Rough figures, taken from calculations and perturbed at random

approximate DFT-HSE06 run on MgO, N_O-Ti_Mg complex finished: ε(0/+) − Ev = 3.84 eV
approximate DFT-HSE06 run on 4H-SiC, Sc_Si-O_i complex finished: ε(3-/-) − Ev = 2.92 eV
approximate DFT-HSE06 run on zinc-blende Si0.5Ge0.5, B_Si-Sb_Si complex, modeled as an ordered alloy (remark: B_Si(-1) can rearrange into a lower defect) finished: pairing energy (positive if bound) for Fermi energy at the valence band edge = 0.2 eV
approximate DFT-r2SCAN run on tetragonal SrTiO3 [I4/mcm, #140], interstitial Mn diffusion, +2 charge state, unpaired electrons: 3 (remark: If the spin changes on the way, to 5 unpaired electrons, the barrier in r2SCAN in the smaller cell could be as low as 1.53 eV) finished: three-dimensional migration energy = 1.88 eV
approximate DFT-HSE06 run on GaAs, Se_As-v_Ga complex finished: Ec − ε(2-/-) = 0.72 eV
approximate DFT-HSE06 run on h-BN [P63/mmc], Al on B's site next to Al on B's site (remark: Al_B–Al_B(0) has rearranged away from the named sites) finished: ε(0/+) − Ev = 0.21 eV
approximate DFT-HSE06 run on AlN, C_N-Ca_Al complex finished: pairing energy (positive if bound) for C_N′ + Ca_Al′ -> (C_N-Ca_Al)′′ = -0.74 eV
approximate DFT-HSE06 run on sapphire (Al2O3), C_O-Mg_Al complex finished: ε(-/0) − Ev = 3.45 eV
approximate DFT-HSE06 run on ZnTe, Cl_Te-H_i complex finished: pairing energy (positive if bound) for Cl_Te^• + H_i^• -> (Cl_Te-H_i)^•• = -0.56 eV
approximate DFT-r2SCAN run on rhombohedral LiTaO3 [R3c, #161], interstitial Cu diffusion, +2 charge state, unpaired electrons: 1 finished: E_mig within the (0 0 1) plane = 1.42 eV
approximate DFT-HSE06 run on A-La2O3, N_O-v_O complex (remark: a level of N_O–v_O may be missing) finished: pairing energy (positive if bound) for N_O′ + v_O^× -> (N_O-v_O)′ = -0.48 eV
approximate DFT-HSE06 run on rhombohedral LaAlO3 [R-3c], Mg on Al's site next to a vacancy of La (remark: the host may rearrange around Mg_Al–v_La(+1); a lower state of Mg_Al–v_La(+1) may be missing) finished: pairing energy (positive if bound) for Mg_Al^× + v_La^• -> (Mg_Al-v_La)^• = 1.68 eV
approximate DFT-HSE06 run on rutile SnO2, In_Sn-Nb_Sn complex finished: pairing energy (positive if bound) for In_Sn′ + Nb_Sn^• -> (In_Sn-Nb_Sn)^× = 1.17 eV
approximate DFT-r2SCAN run on GaSb, interstitial K diffusion, +1 charge state finished: three-dimensional migration energy = 1.62 eV
approximate DFT-r2SCAN run on Y3Al5O12 [Ia-3d], P migration by the interstitial mechanism, garnet, charge -1 (remark: In r2SCAN a form with the displaced host atom further from the guest, or the host further rearranged, lies up to 0.3 eV below the lowest compact form) finished: three-dimensional migration energy = 1.08 eV
approximate DFT-HSE06 run on Si, C_Si-Zn_Si complex finished: pairing energy (positive if bound) for C_Si^× + Zn_Si′ -> (C_Si-Zn_Si)′ = 0.36 eV
approximate DFT-HSE06 run on monoclinic ordered Hf0.5Zr0.5O2 [Pc, #7], Al_Zr-Ta_Hf complex, modeled as an ordered alloy finished: Ec − ε(-/0) = 1.37 eV
approximate DFT-r2SCAN run on monoclinic ZrO2 [P21/c, #14], interstitial Ge diffusion, +4 charge state finished: E_mig within the (1 0 0) plane = 2.77 eV
approximate DFT-HSE06 run on α-quartz SiO2 [P3221, #154], Mg_Si-v_O complex finished: ε(-/0) − Ev = 4.92 eV
approximate DFT-HSE06 run on baddeleyite-type HfO2, Si_Hf-Y_Hf complex (remark: the host may rearrange around Si_Hf–Y_Hf(+1)) finished: pairing energy (positive if bound) for Si_Hf^• + Y_Hf^× -> (Si_Hf-Y_Hf)^• = 0 eV
approximate DFT-HSE06 run on Ga2O3 [C2/m], Ag migration by the interstitial mechanism, β-phase, charge +1 finished: [0 1 0] migration barrier = 0.13 eV
approximate DFT-HSE06 run on HfSiO4 [I41/amd], F on O's site next to Y on Hf's site finished: ε(0/+) − Ev = 0.48 eV
approximate DFT-HSE06 run on diamond-cubic Ge [Fd-3m], Ga on Ge's site next to a vacancy of Ge finished: pairing energy (positive if bound) for Ga_Ge′ + v_Ge^× + h⁺ -> (Ga_Ge-v_Ge)^× = 0.37 eV
approximate DFT-HSE06 run on GaN, Fe_Ga-v_N complex finished: ε(+/2+) − Ev = 0.83 eV